Approximate values from a learned model for real and hypothetical materials (not calculations).

compound; symmetry; case; functional; estimated surface gap [eV]
LaSiP3; P21/c, no. 14; (010) facet; ML-r2SCAN; 0.74
AlSbF6; R-3, no. 148; (0001) facet; ML-r2SCAN+U; 4.62